Approximate values from a learned model for real and hypothetical materials (not first-principles results).

Crystal & Symmetry & System & Method & Remark & Result \\
\hline
a-Te0.45Si0.43Hf0.07Al0.05O1.975 & - & - & ML-r2SCAN+rVV10 & a learned potential made the glass & energy of formation -2.16 eV per atom \\
In2TeSe4 & I4/m & at 300 K & ML-r2SCAN+rVV10 & - & phonon thermal conductivity of the isotopically pure crystal 3.22 W/m·K \\
Au13Fe3 & Amm2 & (122) surface & ML-r²SCAN & - & γ_surf 0.97 J m⁻² \\
Sc2RuAg3 & P63/mmc & neutral Ag vacancy, Ag-rich & ML-r²SCAN & - & formation enthalpy 0.92 eV \\
Cu0.74La0.13Si0.13 metallic glass & - & - & ML-r²SCAN & a learned potential made the glass & energy of formation -0.15 eV per atom \\
a-Hf0.72Ta0.16Ti0.12O2.08 & - & - & ML-r2SCAN+rVV10 & a learned potential made the glass & mass per unit volume 8.64 g cm⁻³ \\
amorphous Mg39Ga34Ta27 oxide & - & - & ML-r2SCAN+rVV10 & a learned potential made the glass & energy of formation -2.68 eV per atom \\
BiCrO4Cl & C2/m & nitrogen on the oxygen site, at the defect's most favorable μ limit & ML-r2SCAN with HSE06 band edges & further charges may be stable & defect formation energy E^f for a mid-gap Fermi level 3.60 eV \\
Ag24TaP7Se32 & Cm & strontium on the silver site, at the defect's most favorable μ limit & ML-r2SCAN with HSE06 band edges & further charges may be stable & defect formation energy E^f for a mid-gap Fermi level 1.21 eV \\
Ti5Ga2C3 & R-3m & Ti migration by the vacancy mechanism, path: the easiest & ML-r2SCAN on a learned potential's paths & - & E_mig 3.45 eV \\
CoGa3–ZnTe (001) interface & - & - & ML-r²SCAN & - & interface energy E_int 0.82 J m⁻² \\
(112) Sc5Co2Ag surface & I4/mcm & - & ML-r²SCAN & - & ΔE_O* (r2SCAN) -3.54 eV \\
ZrTa5N4 & C2/m & - & ML-revTPSS & - & formation energy per atom -1.21 eV per atom \\
amorphous hafnium aluminum silicon oxynitride (Al/(Hf+Al+Si) = 0.17, Si/(Hf+Al+Si) = 0.16, N/(N+O) = 0.05) & - & - & ML-r2SCAN+rVV10 & a learned potential made the glass & mass per unit volume 7.54 g cm⁻³ \\
S7H7N5O3 & P-1 & - & ML-r2SCAN+rVV10 & - & electron effective mass m* 4.3 m_e \\
YNi3Ag2 & I23 & - & ML-r²SCAN & - & predicted band gap Eg 0.00 eV \\